Rough figures, taken from calculations and perturbed at random

Q: What does approximate hybrid DFT (HSE06) give for a vacancy on the O sublattice complexed with a C-for-O substitution in ordered Hf0.5Zr0.5O2 in Pc (ordered alloy structure) (remark: the host may rearrange around C_O–v_O(+8); C_O–v_O(+8) may not be converged; the host may rearrange around C_O–v_O(+6); C_O–v_O(+6) may not be converged)?
A: The transition level below conduction band (+8/+6) is 2.9 eV.